Estimates for ideal, clean interfaces

1. SrTiO3(110)/CaZrO3(001): ML-r2SCAN+rVV10 ideal work of separation (W_sep) 2.73 J/m²
2. Y(0001) on a γ-LiAlO2-structured LiAlO2(100) substrate: ML-r2SCAN+rVV10 (remark: this method failed a lab check: a work of adhesion's change between two substrates) separation work 0.74 J/m²
3. Pnma SrSnO3(001) on Pnma Sb2S3(100): ML-r2SCAN+rVV10 ideal work of separation (W_sep) 0.63 J/m²
4. Pd2B(010)/Xe(100): ML-r2SCAN+rVV10 (remark: this method failed a lab check: work of separation) ideal work of separation (W_sep) 0.28 J/m²